ML-DFT-r2SCAN predicts that Be1 Cu2 S4 Si1 (No. 82) (remark: without LO-TO splitting) has a highest Γ-point phonon frequency of 568 cm-1.
ML-DFT-r2SCAN predicts that Na2 Sr1 (No. 139) (remark: without LO-TO splitting) has a highest Γ-point phonon frequency of 156 cm-1.
ML-r²SCANh gives strontium metaniobate (SrNb<sub>2</sub>O<sub>6</sub>) (No. 162) (remark: without LO-TO splitting) a highest Γ-point phonon frequency of 752 cm-1.
ML-DFT-r2SCAN predicts that RbGaTiO4 (Cm) (remark: without LO-TO splitting) has a highest Γ-point phonon frequency of 898 cm-1.
ML-DFT-r2SCAN predicts that Fe2C (Pnnm) (remark: without LO-TO splitting) has a highest Γ-point phonon frequency of 691 cm-1.
ML-r²SCAN+rVV10 predicts that arsenic trisulfide (As<sub>2</sub>S<sub>3</sub>) (No. 164) (remark: without LO-TO splitting) has a highest Γ-point phonon frequency of 329 cm-1.
ML-r²SCAN+rVV10 predicts that KLi3Te2 (C2/m) (remark: without LO-TO splitting) has a highest Γ-point phonon frequency of 370 cm-1.
ML-r²SCAN+U gives Ca4 Mn1 O8 Ru1 (No. 65) (remark: without LO-TO splitting) a highest Γ-point phonon frequency of 766 cm-1.
ML-DFT-r2SCAN gives B2 Ba1 Ga2 O7 (No. 5) (remark: without LO-TO splitting) a highest Γ-point phonon frequency of 1319 cm-1.
ML-r²SCAN0 predicts that O2 Se1 Sm2 (No. 164) (remark: without LO-TO splitting) has a highest Γ-point phonon frequency of 450 cm-1.
ML-r²SCAN+U gives F6 Mn1 Pt1 (No. 148) (remark: without LO-TO splitting) a highest Γ-point phonon frequency of 574 cm-1.
ML-r²SCAN+U gives Co2 O4 Si1 Sn1 (No. 8) (remark: without LO-TO splitting) a highest Γ-point phonon frequency of 936 cm-1.